Rough figures, taken from calculations and perturbed at random

compound, space group, case, method, energy released by the reaction Al_Hf(-1) + F_O(+1) → Al_Hf–F_O(0) [eV]
monoclinic HfO2, P21/c, nearest-neighbor pair of fluorine in place of one oxygen atom and aluminum in place of one hafnium atom, approximate HSE06, 0.52